Neural-network predictions for materials that may not exist.

BiScO3/AgNb0.25Sb0.75O3 on SrTiO3(001) was studied in an ML model of a dielectric-dependent hybrid + SOC (remark: this method failed a lab check), where its electron barrier from the first layer into the second equals -1.76 eV.
the Y0.5Bi0.5ScO3/AgTa0.25Nb0.75O3 heterojunction, pseudomorphic on Sr0.5Ca0.5Zr0.5Ti0.5O3(001) was studied in an ML model of a dielectric-dependent hybrid + SOC (remark: this method failed a lab check), where its electron barrier from the first layer into the second equals -1.96 eV.
Sr0.5Ca0.5TiO3/K0.5Ag0.5Ta0.75Sb0.25O3 on SrTiO3(001) was studied in an ML model of a dielectric-dependent hybrid + SOC (remark: this method failed a lab check), where its electron barrier from the first layer into the second equals 0.06 eV.
the β-(In0.125Ga0.875)2O3/β-(Al0.375Ga0.625)2O3 heterojunction, pseudomorphic on β-Al1.5In0.5O3(001) was studied in an ML model of a dielectric-dependent hybrid + SOC (remark: this method failed a lab check), where its electron barrier from the first layer into the second equals 0.80 eV.
the PbTiO3/AgSbO3 heterojunction, pseudomorphic on Ba0.5Ca0.5HfO3(001) was studied in an ML model of a dielectric-dependent hybrid + SOC (remark: this method failed a lab check), where its electron barrier from the first layer into the second equals -1.78 eV.
the KNbO3/LaLuO3 heterojunction, pseudomorphic on LaSc0.5In0.5O3(001) was studied in an ML model of a dielectric-dependent hybrid + SOC (remark: this method failed a lab check), where its electron barrier from the first layer into the second equals 3.95 eV.
Within an ML model of a dielectric-dependent hybrid + SOC, β-Al0.25In0.5Ga1.25O3/β-AlIn0.5Ga0.5O3 on β-Al1.5Ga0.5O3(010) (remark: this method failed a lab check) is found to have an electron barrier from the first layer into the second of 0.35 eV.
Within an ML model of a dielectric-dependent hybrid + SOC, β-AlIn0.25Ga0.75O3/β-AlIn0.5Ga0.5O3 on β-Al0.5Ga1.5O3(001) (remark: this method failed a lab check) is found to have an electron barrier from the first layer into the second of -0.44 eV.
the SrTiO3/AgTaO3 heterojunction, pseudomorphic on NaTaO3(001) was studied in an ML model of a dielectric-dependent hybrid + SOC (remark: this method failed a lab check), where its electron barrier from the first layer into the second equals 0.13 eV.
Within an ML model of a dielectric-dependent hybrid + SOC, the PbTiO3/Sr0.5Pb0.5Hf0.75Sn0.25O3 heterojunction, pseudomorphic on LaLuO3(001) (remark: this method failed a lab check) is found to have an electron barrier from the first layer into the second of 1.77 eV.
Within an ML model of a dielectric-dependent hybrid + SOC, the LaGaO3/La0.5Bi0.5Al0.25Sc0.75O3 heterojunction, pseudomorphic on NdScO3(001) (remark: this method failed a lab check) is found to have an electron barrier from the first layer into the second of -0.86 eV.
the NaSbO3/KTa0.75Nb0.25O3 heterojunction, pseudomorphic on NdScO3(001) was studied in an ML model of a dielectric-dependent hybrid + SOC (remark: this method failed a lab check), where its electron barrier from the first layer into the second equals 1.07 eV.
Within an ML model of a dielectric-dependent hybrid + SOC, the PbTiO3/LaGa0.75Sc0.25O3 heterojunction, pseudomorphic on KTaO3(001) (remark: this method failed a lab check) is found to have an electron barrier from the first layer into the second of 2.88 eV.
LaScO3/Ba0.5Sr0.5HfO3 on Ba0.5Sr0.5ZrO3(001) was studied in an ML model of a dielectric-dependent hybrid + SOC (remark: this method failed a lab check), where its electron barrier from the first layer into the second equals -0.48 eV.
Within an ML model of a dielectric-dependent hybrid + SOC, LaLuO3/KNbO3 on PrScO3(001) (remark: this method failed a lab check) is found to have an electron barrier from the first layer into the second of -3.95 eV.
the La0.5Y0.5Al0.5In0.5O3/PbTiO3 heterojunction, pseudomorphic on NaSbO3(001) was studied in an ML model of a dielectric-dependent hybrid + SOC (remark: this method failed a lab check), where its electron barrier from the first layer into the second equals -2.72 eV.